BaCaTi2S6 (Pmn21, no. 31) by ML-HSEsol -> static dielectric constant ε_0 94
Ag11Ga4O16 (P1, no. 1), neutral missing O atom, O-rich by ML-r2SCAN+U -> formation enthalpy 0.5 eV
Si–Ga–O glass (27.6 at.% Si, 6.9 at.% Ga and 65.5 at.% O) by ML-r2SCAN+rVV10 (remark: a learned potential made the glass) -> formation energy -2.8 eV per atom
Sr6CuRu2O12 (C2/m, no. 12) by ML-r2SCAN (remark: without LO-TO splitting) -> top zone-centre optical mode 761 cm⁻¹
crystalline WZr/a-HfSiO4 by ML-r2SCAN (remark: a learned potential made the glass) -> unrelaxed work of adhesion 2.8 J/m²
amorphous Al0.7B0.3O0.91N0.39 on monolayer WSe2 by ML-r2SCAN with hybrid band edges (remark: a learned potential made the glass; this method failed a lab check) -> conduction-band edge of the insulator above that of the semiconductor 1.6 eV
Sc4SeSO4 (C2, no. 5), (001) face by ML-r2SCAN -> γ_surf 0.8 J/m²
PtTa/a-ZrO2, interfacial oxygen 4.5 nm⁻² by ML-r2SCAN (remark: a learned potential made the glass) -> unrelaxed work of adhesion 3.8 J/m²
In (P63/mmc, no. 194), dilute Sr impurity by ML-r2SCAN -> heat of solution ΔH_sol from the pure element -1.2 eV
Sc6CoN4 (I4/mmm, no. 139) by ML-r2SCAN -> bulk modulus B_0 155 GPa
VCo2B (P21/c), (010) surface by ML-r2SCAN -> work function φ 4.4 eV
YMo2N5 (P1, no. 1), temperature: 300 K by ML-r2SCAN -> monoisotopic lattice thermal conductivity 8 W/m-K